ML estimates for materials that may not exist:

Compound  Method  Remark  Work of separation [J/m²]
cubic La2Zr2O7(110) covered by hexagonal Zr2InN(0001)  ML-r2SCAN+rVV10  this method failed a lab check  1.3
trigonal Mg3Nb6O11(11-20) covered by orthorhombic NiSi(001)  ML-r2SCAN+rVV10  this method failed a lab check  2.2
orthorhombic Co2Si(001) covered by trigonal CaI2(0001)  ML-r2SCAN+rVV10  this method failed a lab check  0.4
cubic Mg2Si(110) covered by tetragonal NaMgAs(001), lattice match 2  ML-r2SCAN+rVV10  this method failed a lab check  0.4